the KF(100)/CoAsS(010) heterojunction was studied in ML-r²SCAN+rVV10 with HSE06 band edges, where its valence offset (film less substrate) equals -1.84 eV.
the CaTe(100)/ZnO(101̄0) heterojunction was studied in ML-r²SCAN+rVV10 with HSE06 band edges, where its valence offset (film less substrate) equals 1.97 eV.
the B(011̄2)/SnSe(010) [Cmcm] heterojunction was studied in ML-r²SCAN+rVV10 with HSE06 band edges, where its valence offset (film less substrate) equals -0.09 eV.
the AlGaAs₂(100) [zincblende (110)]/BaSnO₃(100) heterojunction was studied in ML-r²SCAN+rVV10 with HSE06 band edges, where its valence offset (film less substrate) equals 2.62 eV.
the Li₂ZrF₆(101̄0)/InP(100) heterojunction was studied in ML-r²SCAN+rVV10 with HSE06 band edges, where its valence offset (film less substrate) equals -6.19 eV.
the K₂HgO₂(001)/LaOF(100) heterojunction was studied in ML-r²SCAN+rVV10 with HSE06 band edges, where its valence offset (film less substrate) equals 0.40 eV.
Within ML-r²SCAN+rVV10 with HSE06 band edges, the CuBr(110)/Cu₃TaS₄(110) heterojunction is found to have a valence offset (film less substrate) of 0.32 eV.
the CdCl₂(0001)/ScAlO₃(110) heterojunction was studied in ML-r²SCAN+rVV10 with HSE06 band edges, where its valence offset (film less substrate) equals -1.49 eV.